Estimates for ideal, clean interfaces

Within surrogate r2SCAN+rVV10, Pnnm CuSe2(010) on top of Pnma Ca2Ge(001) (remark: this method failed a lab check: work of separation) is found to have a work of separation of 1.9 J/m².
Fm-3m NaCl(100) on top of P-3m1 Sm2O2Se(01-11) was studied in surrogate r2SCAN+rVV10, where its work of separation equals 0.45 J/m².
P6/mmm TaB2(10-11) on top of P2/c ZnWO4(010) was studied in surrogate r2SCAN+rVV10 (remark: this method failed a lab check: work of separation), where its work of separation equals 0.82 J/m².
Within surrogate r2SCAN+rVV10, P63/mmc MnAs(10-11) on top of Fm-3m Pd(100) is found to have a work of separation of 3.19 J/m².
Pm-3n Mo3Ge(100) on top of R-3m GaGeTe(0001) was studied in surrogate r2SCAN+rVV10 (remark: this method failed a lab check: work of separation), where its work of separation equals 1.46 J/m².
a film of Al(001) on LiGaO2(100) (β-NaFeO2 type) was studied in surrogate r2SCAN+rVV10 (remark: this method failed a lab check: a work of adhesion's change between two substrates), where its work of separation equals 2.02 J/m².
Fm-3m NbN(100) on top of Pmn21 Ag3PS4(100) was studied in surrogate r2SCAN+rVV10 (remark: this method failed a lab check: work of separation), where its work of separation equals 1 J/m².